Estimates for ideal, clean interfaces

| crystal | functional | remark | work of separation [J/m²] |
|---|---|---|---|
| LaCd(110) grown on TlInSe₂(110) | ML-estimated r2SCAN+rVV10 | this method failed a lab check: work of separation | 1.9 |
| Sr₃P₄(100) grown on CaSe(100) | ML-estimated r2SCAN+rVV10 | - | 0.8 |
| NiSi(001) grown on SrGa₄(101) | ML-estimated r2SCAN+rVV10 | - | 2.1 |
| Mg(10-11) grown on TaSi₂(10-11) | ML-estimated r2SCAN+rVV10 | - | 2 |
| TiB(210) grown on Nb(110) | ML-estimated r2SCAN+rVV10 | - | 4.4 |
| Pd(001)–PdCoO₂(01−11) (delafossite structure) interface | ML-estimated r2SCAN+rVV10 | this method has passed no lab check, and failed one on pairs that react | 2.1 |
| fcc Co(100) grown on Mo₃Ga(111) | ML-estimated r2SCAN+rVV10 | - | 4.3 |
| I41/amd Sn(100) on Pm-3m SrTl(100) | ML-estimated r2SCAN+rVV10 | - | 1.5 |
| Im-3m W(100) on P63/mmc Ta2GaC(0001) | ML-estimated r2SCAN+rVV10 | - | 5.6 |
| Fm-3m Rh2P(111) on Cmcm BaCu4S3(010) | ML-estimated r2SCAN+rVV10 | this method failed a lab check: work of separation | 1 |
| TiAl₃(112) grown on YPt₂(110) | ML-estimated r2SCAN+rVV10 | - | 3.4 |
| NbAu₂(10-11) grown on CdAs₂O₆(10-10) | ML-estimated r2SCAN+rVV10 | this method failed a lab check: work of separation | 2.7 |